Estimated by a model fitted to DFT

Formula  Functional  Remark  Result
Hf₂S(0001) (P6₃/mmc)/Al(110) (Fm-3m)  estimated r2SCAN+rVV10  -  work of separation per unit area 3.3 J m⁻²
NdGa₂(0001) (P6/mmm)/ZrSi₂(010) (Cmcm)  estimated r2SCAN+rVV10  -  work of separation per unit area 3.2 J m⁻²
Ag(111) deposited on N-terminated Ta₂N(0001) (ε-Fe2N structure)  estimated r2SCAN+rVV10  this method has passed no lab check, and failed one on pairs that react  interface separation energy 1.3 J m⁻²
NbSi₂(10-10) (P6₂22)/Ca₃AsN(100) (Pnma)  estimated r2SCAN+rVV10  this method failed a lab check: work of separation  work of separation per unit area 2.5 J m⁻²